# Surrogate-model predictions for possibly hypothetical materials

Crystal, Symmetry, Functional, K0 [GPa]
MgTiSiO5, R3m, ML-r²SCAN, 169
Mg7Cr7Fe4Co17, "Fm-3m, cubic", ML-r²SCAN, 139
Zr3N2, "R-3m, rhombohedral", ML-r2SCAN+D4, 199
Sc4CPS2, "P2/m, monoclinic", ML-r²SCAN, 115
TmIr4Cd, "F-43m, cubic", ML-r²SCAN, 229
AcInTe2, "P2_1/m, monoclinic", ML-r2SCAN+rVV10, 42
Sr3Co3N5, "P-1, triclinic", ML-r²SCAN, 96
Sr12Bi4AsP, "P2_1/c, monoclinic", ML-r2SCAN+rVV10, 27
ordered KTe0.5S0.5, "Pmn2_1, orthorhombic", ML-r2SCAN+rVV10, 19
Y2MgAl4SnO12, "Pm, monoclinic", ML-r²SCAN, 201
Rb2ZnTiSe3S, "Pm, monoclinic", ML-r2SCAN+rVV10, 23
RbAu3Al4, "P4/mmm, tetragonal", ML-r²SCAN, 49